Estimated by a model fitted to DFT

compound	space group	case	method	result
monoclinic ZrO2	-	Sr_Zr-Ni_i pair	ML-HSE06	binding energy for E_F pinned at the conduction band's bottom 0.17 eV
crystalline InGaZnO4, with Ga and Zn ordered in rows	-	Ge on Ga's site next to Ti on Zn's site	ML-estimated HSE06	binding energy for all-neutral constituents -0.6 eV
α-GaN	-	B_Ga substitutional defect in the first coordination shell of Ba occupying one Ga site	ML-estimated HSE06	pair binding energy (B_Ga(0) + Ba_Ga(0) → B_Ga–Ba_Ga(0)) 1.18 eV
monoclinic HfO2	P21/c	extra, interstitial F atom beside a Cu atom at an interstitial site	surrogate HSE06	complex binding energy, Cu_i(+2) + F_i(0) → Cu_i–F_i(+2) 0.57 eV
cubic BN	-	single F atom replacing N next to an extra Na atom between lattice sites	ML-predicted HSE06	complex binding energy, F_N(0) + Na_i(+1) → F_N–Na_i(+1) 0.93 eV
α-Al2O3	R-3c	one F atom in an interstitial position as a nearest neighbour of the Al_i defect	ML-estimated HSE06	charge-conserving binding energy for Al_i(+3) + F_i(-1) → Al_i–F_i(+2) 2.01 eV
zinc-blende GaAs	F-43m	complex of Sc replacing a Ga atom and Si substituting for As	ML-estimated HSE06	binding energy (positive if they attract) (Sc_Ga(0) + Si_As(-1) → Sc_Ga–Si_As(-1)) -0.11 eV
zircon-type ZrSiO4	-	Ti on the Si sublattice paired with Ge at a site normally held by Zr at nearest-neighbour distance	ML-predicted HSE06	reaction energy gain for Ge_Zr(-2) + Ti_Si(0) → Ge_Zr–Ti_Si(-2) 0.49 eV